README: all listed values are machine-learned estimates of what the stated method would give and should not be cited as calculations or measurements. Some random noise has been added.

We report the ML-estimated HSE06 binding energy (separated minus paired, all defects neutral) for Hf substituting for Zn immediately neighbouring Bi occupying one Te site in zinc-blende ZnTe as 2.06 eV.
Property: pair binding energy (neutral charge states, negative if unbound); system: the nearest-neighbour pair of the Ti_Ge substitutional defect and an interstitial Ti atom in rutile GeO2; ML-estimated HSE06 value: about 1.2 eV.
Modelling a vacancy on the Se sublattice paired with the Re_Zn substitutional defect at nearest-neighbour distance in zinc-blende ZnSe with ML-estimated HSE06, one finds that the association energy (energy released on pairing, with all species neutral) is 0.97 eV.
Density functional theory with ML-estimated HSE06 puts the defect-pair binding energy (all species neutral, positive for attraction) for one B atom in an interstitial position adjacent to an interstitial O atom in Ga2O3 at 3.9 eV.
For the defect-defect binding energy of a single Hf interstitial immediately neighbouring Ag at an interstitial site in WSe2 (P63/mmc) (remark: all defects neutral), ML-estimated HSE06 yields 0.9 eV.
The ML-estimated HSE06 defect binding energy (pair and separate parts all uncharged, positive means bound) for a single O vacancy next to substitutional As on the La site in hexagonal La2O3 is 0.79 eV.
The table lists the ML-estimated HSE06 pairing energy (isolated neutral defects minus neutral pair, positive if bound) for the first-neighbour pair formed by Nb at an interstitial site and Zr on the Ce sublattice in fluorite CeO2 as about 1.30 eV.
In the case of Ta at a site normally held by Ti and the W_i defect in adjacent positions in the anatase TiO2 lattice, the pair stabilization energy (energy saved by combining two neutral defects into a neutral complex) from ML-estimated HSE06 is about -0.45 eV.
The ML-estimated HSE06 prediction for the neutral complex binding energy of Au at an interstitial site adjacent to substitutional Se on the N site in bulk hexagonal BN is 3.4 eV.
The ML-estimated HSE06 value of the pairing energy (isolated neutral defects minus neutral pair, positive if bound) for a defect pair in Sc2O3 with one Si atom in place of a host Sc atom next to Ag at an interstitial site is 0.4 eV.
The table lists the ML-estimated HSE06 defect binding energy (pair and separate parts all uncharged, positive means bound) for an adsorbed Al atom paired with N at a site normally held by Se at nearest-neighbour distance in monolayer MoSe2 as 2.41 eV.
ML-estimated HSE06 predicts the association energy (energy released on pairing, with all species neutral) for HfZrO4 with the Na interstitial sitting right next to Ta occupying one Hf site to be 1.07 eV.
Turning to the Pd_i defect in the first coordination shell of interstitial W in Cu2O, the ML-estimated HSE06 binding energy (neutral pair relative to its separate neutral parts, positive if bound) amounts to 2.6 eV.
System: W at a site normally held by Cu and one S atom in an interstitial position in adjacent positions in the Cu2O (Pn-3m) lattice; functional: ML-estimated HSE06; binding energy (drop in energy from two distant neutral defects to one neutral pair): about 2.99 eV.
The predicted complex binding energy (sum of the two neutral formation energies minus that of the neutral pair) for C at a site normally held by O and one vanadium atom in place of a host Ti atom side by side in anatase TiO2, using ML-estimated HSE06, is 3.1 eV.
